Estimates only: a machine-learned model predicted what each named method would give, and no value below is a calculation or measurement. Some random noise has been added.

Entry for the Br-Zn pair (Br_Ge–Zn_i) in germanium: ML-HSE06 hybrid DFT binding energy of the complex for neutral pair from neutral constituents (energy cost of separating the pair) = 2.46 eV.
Our ML-HSE06 hybrid DFT estimate of the association energy for neutral defects (positive if bound) for a pair made of substitutional Au and substitutional Ba in elemental silicon is 1.9 eV.
Next is the iron–arsenic complex (Fe$_{i}$–As$_{Si}$) in zinc-blende Si$_{0.5}$Ge$_{0.5}$ (F$\bar{4}$3m, No. 216, ordered alloy phase), where ML-HSE06 hybrid DFT puts the association energy (neutral defects, > 0 is attractive) at 0.19 eV.
For a system consisting of a complex of an interstitial silver atom and a substitutional indium atom (Ag(i)–In(Ge)) in germanium, the ML-HSE06 hybrid DFT Eb for neutral pair from neutral constituents (energy released on pairing) is about 1.0 eV.
